Estimates, from a fitted model

# ML-estimated Debye temperature θ_D [K]; ML-estimated total thermal conductivity [W/(cm K)]; ML-estimated Young modulus [gigapascals]
Eu0.13La0.87FeAs2, 280, 0.0210, 110
Sm4Co2AlGe4, 320, 0.0170, 135
FeSb2Se4 (Pnma), 180, 0.0125, 36.1
Nb2Pt, 320, 0.107, 247
BaIn2NiO5 (Immm), 340, 0.0294, 146
NaCrClO3 (P21/c, no. 14), 270, 0.0183, 28.2
TlPtAl, 200, 0.258, 86
Rb6Mn3AgBSe8, 160, 0.0065, 24.3
ZrAs1.4536P0.1264Se0.39, 360, 0.0400, 157
Nb2B0.18AsC0.82, 500, 0.209, 296
TbSbTe, 230, 0.108, 92
LuMo6Pb6, 250, 0.053, 144
YbH, 250, 0.226, 66
NdZn2Sb2, 230, 0.127, 70
ZnInAgSe3, 200, 0.0090, 48.9
PrI2Ge2, 170, 0.0437, 34.6